| crystal | space group | system | theory | result |
|---|---|---|---|---|
| (21-34)-oriented NdGdGe2Au2 surface | R-3 | - | an ML model of the study of adsorption in HSE06 (starting from r²SCAN's structures) | HSE06 adsorption energy of CO -0.90 eV |
| KNF4 | P4/nmm | - | ML-r²SCAN+rVV10 | E_f -1.34 eV atom⁻¹ |
| P2(SeO3)(SeO4)(TeO3) | P2_1/c | (011)-oriented surface, from the bulk band edges | ML-DFT (r2SCAN) | E_vac − E_VBM 7.77 eV |
| HfRhPdAu | P1 | - | ML-DFT (r2SCAN) | r2SCAN plasma frequency 3.02 eV |